Surrogate-model predictions

When a nearest-neighbor pair of a vacant Hf site and Al substituting for Hf in ferroelectric orthorhombic HfO2 is calculated with ML-HSE06, the fixed-charge binding energy for Al_Hf(-1) + v_Hf(-4) → Al_Hf–v_Hf(-5) is -0.02 eV.
When the nearest-neighbour configuration of substitutional Ca on the Al site and one Hf atom in place of a host Al atom in alpha-Al2O3 (R-3c) is calculated with estimated HSE06 (remark: shallow levels aren't counted), the transition level above valence band (+1/0) is 0.67 eV.
We ran ML-estimated r2SCAN on Sr substituting Si and migrating via a Si vacancy in charge state +2 in SiC (4H) and found that its migration barrier is 4.72 eV.
When the nearest-neighbour configuration of one Ca atom in place of a host Zr atom and a single I atom replacing O in baddeleyite (ZrO2) is calculated with ML-estimated HSE06, the complex binding energy with E_F at the host's own trapped hole's level is 1.46 eV.
We ran surrogate HSE06 on a single Cu interstitial adjacent to Na at an interstitial site in Si-I and found that its binding energy (positive if they attract) (Cu_i(+1) + Na_i(+1) → Cu_i–Na_i(+2)) is -0.23 eV.